compound & symmetry & case & method & formation energy [eV] \\
\hline
Sr4Pt3Bi8 & P-4m2, no. 115 & v_Bi⁰ center, under bismuth-rich conditions & ML-r2SCAN & 0.4 \\
BaLa5AlSiN2 & P4mm & neutral N vacancy, N-rich & ML-r2SCAN & 3.3 \\